Crystal, Space group, System, Method, Result
Cu, Fm-3m, dilute Bi solute, ML-r2SCAN meta-GGA, solution enthalpy referenced to the pure solute element 1.93 eV
cubic GaSc, Pm-3m, "paired Ga-on-Sc and Sc-on-Ga antisites, charge: 0", ML-r2SCAN meta-GGA, energy required to interchange two atoms on nearby lattice sites 1.93 eV